ML-r2SCAN+U predicts that 6H-Ba$_3$ZnSb$_2$O$_9$ (for T = 300 K) has a four-phonon percentage of the total scattering rate of heat-carrying phonons of 17.4.
ML-r2SCAN+rVV10 gives Ba$_2$RaAs$_2$S$_4$ [C2/m, no. 12] (for T = 300 K) a four-phonon percentage of the total scattering rate of heat-carrying phonons of 10.2.
ML-r2SCAN meta-GGA predicts that CuZn2AlS4 [I-42m] (at 300 K) has a four-phonon percentage of the total scattering rate of heat-carrying phonons of 13.5.
ML-r2SCAN+U gives nickel titanium tungsten oxide (NiTiWO$_6$) [P4$_2$nm, no. 102] (for T = 300 K) a four-phonon percentage of the total scattering rate of heat-carrying phonons of 9.9.
ML-r2SCAN meta-GGA gives ruthenium oxide (Ru$_2$O$_5$) [C2/m, no. 12] (for T = 300 K) a four-phonon percentage of the total scattering rate of heat-carrying phonons of 4.24.
ML-r2SCAN+U predicts that lead copper fluoride (PbCuF$_6$) [R-3, no. 148] (for T = 300 K) has a four-phonon percentage of the total scattering rate of heat-carrying phonons of 11.8.
ML-r2SCAN meta-GGA predicts that Pb2UMoO8 [P21/c] (at 300 K) has a four-phonon percentage of the total scattering rate of heat-carrying phonons of 15.3.
ML-r2SCAN meta-GGA gives strontium nickel oxide (Sr$_3$Ni$_2$O$_5$) [Immm, no. 71] (for T = 300 K) a four-phonon percentage of the total scattering rate of heat-carrying phonons of 6.5.
ML-r2SCAN meta-GGA predicts that Li$_3$Sr$_2$Si$_6$O$_6$N$_6$F [P6$_3$/m, no. 176] (for T = 300 K) has a four-phonon percentage of the total scattering rate of heat-carrying phonons of 12.5.
ML-r2SCAN meta-GGA gives Rb$_2$AuPO$_4$ [P2$_1$/m, no. 11] (for T = 300 K) a four-phonon percentage of the total scattering rate of heat-carrying phonons of 24.0.
ML-r2SCAN meta-GGA gives YAgTe2 [P212121] (at 300 K) a four-phonon percentage of the total scattering rate of heat-carrying phonons of 14.8.
ML-r2SCAN meta-GGA predicts that BaSrDy4O8 [Pmc21] (at 300 K) has a four-phonon percentage of the total scattering rate of heat-carrying phonons of 9.2.
ML-r2SCAN meta-GGA gives CdAgAsO$_4$ [Cmcm, no. 63] (for T = 300 K) a four-phonon percentage of the total scattering rate of heat-carrying phonons of 21.8.
ML-r2SCAN+U gives Sr6GdFe(BS3)6 [R-3] (at 300 K) a four-phonon percentage of the total scattering rate of heat-carrying phonons of 10.2.
ML-r2SCAN meta-GGA gives NaPa3O8 [Ibam] (at 300 K) a four-phonon percentage of the total scattering rate of heat-carrying phonons of 9.5.
ML-r2SCAN+U gives FeGa$_2$(AsO$_4$)$_3$ [C2, no. 5] (for T = 300 K) a four-phonon percentage of the total scattering rate of heat-carrying phonons of 35.2.
ML-r2SCAN meta-GGA gives Ag$_2$HgGeS$_4$ [Pmn2$_1$, no. 31] (for T = 300 K) a four-phonon percentage of the total scattering rate of heat-carrying phonons of 32.7.
ML-r2SCAN+rVV10 predicts that Hg$_3$Se$_2$S [Cc, no. 9] (for T = 300 K) has a four-phonon percentage of the total scattering rate of heat-carrying phonons of 44.0.
ML-r2SCAN+U predicts that magnesium scandium molybdenum oxide (MgScMoO$_4$) [Imma, no. 74] (for T = 300 K) has a four-phonon percentage of the total scattering rate of heat-carrying phonons of 2.92.
ML-r2SCAN meta-GGA predicts that K2Mg7Sn2As8 [P-4m2] (at 300 K) has a four-phonon percentage of the total scattering rate of heat-carrying phonons of 14.9.
ML-r2SCAN meta-GGA gives SrCa3As4S14 [C2] (at 300 K) a four-phonon percentage of the total scattering rate of heat-carrying phonons of 19.7.
ML-r2SCAN meta-GGA predicts that Sc6WO12 [R-3] (at 300 K) has a four-phonon percentage of the total scattering rate of heat-carrying phonons of 7.5.
ML-r2SCAN+rVV10 predicts that AlPo [I-4, no. 82] (for T = 300 K) has a four-phonon percentage of the total scattering rate of heat-carrying phonons of 15.9.
ML-r2SCAN+rVV10 gives Na$_4$WSe$_4$S [P2$_1$2$_1$2$_1$, no. 19] (for T = 300 K) a four-phonon percentage of the total scattering rate of heat-carrying phonons of 16.2.
ML-r2SCAN+rVV10 gives lithium selenide (Li$_2$Se) [Fm-3m, no. 225] (for T = 300 K) a four-phonon percentage of the total scattering rate of heat-carrying phonons of 11.3.
ML-r2SCAN meta-GGA predicts that Ba2RhTaO6 [Fm-3m] (at 300 K) has a four-phonon percentage of the total scattering rate of heat-carrying phonons of 5.42.
ML-r2SCAN+rVV10 predicts that Cs$_2$Si$_2$S$_7$ [P-1, no. 2] (for T = 300 K) has a four-phonon percentage of the total scattering rate of heat-carrying phonons of 14.1.
ML-r2SCAN+U predicts that Ca2MnTa2O8 [R3] (at 300 K) has a four-phonon percentage of the total scattering rate of heat-carrying phonons of 7.2.
ML-r2SCAN meta-GGA gives sodium gallium selenide (NaGaSe$_2$) [R-3m, no. 166] (for T = 300 K) a four-phonon percentage of the total scattering rate of heat-carrying phonons of 13.2.
ML-r2SCAN+rVV10 gives Cs2Sr2GeSe3S3 [C2/m] (at 300 K) a four-phonon percentage of the total scattering rate of heat-carrying phonons of 13.0.
ML-r2SCAN+rVV10 gives Sr$_4$Se$_3$S [Pmmm, no. 47] (for T = 300 K) a four-phonon percentage of the total scattering rate of heat-carrying phonons of 11.6.
ML-r2SCAN+rVV10 predicts that barium cadmium arsenide (Ba$_2$CdAs$_2$) [Cmc2$_1$, no. 36] (for T = 300 K) has a four-phonon percentage of the total scattering rate of heat-carrying phonons of 5.9.